formula, space group, system, functional, remark, result
Cu2ZnSiTe4, I-42m, N on Te's site, ML-r²SCAN+rVV10 with HSE06 band edges, further charges may be stable, transition level above valence band (0/-1) 0.02 eV
cubic HfW2(100) with a GaSe(0001) [P63/mmc] overlayer, -, -, ML-r²SCAN+rVV10, this method failed a lab check, work of separation 2.17 J/m²
K2MnF6, Fm-3m, "(110) surface, from the bulk band edges", ML-r²SCAN+U, -, ionization potential 9.19 eV
Pb3Ba on amorphous HfO2, -, -, ML-r²SCAN, a learned potential made the glass, unrelaxed work of separation 1.45 J/m²
Sr2La4YCu, Pmmm, -, ML-r²SCAN, -, formation energy 0.06 eV per atom
In0.8125Al0.1875As0.5P0.5/In0.5Al0.3125Ga0.1875As grown on InP(001), -, -, ML-HSE06+SOC, this method failed a lab check, electron barrier from the first layer into the second -0.01 eV
V11C8, "P2/m, no. 10", -, ML-r²SCAN, -, predicted band gap 0.00 eV
LaSc2N3, P-3m1, (10-12) surface, ML-r²SCAN, -, ionization potential 3.05 eV